{"formula": "SnTi3N", "sg": "Pnma", "xc": "ML-DFT-r2SCAN", "volume [Å³ per atom]": 15.0}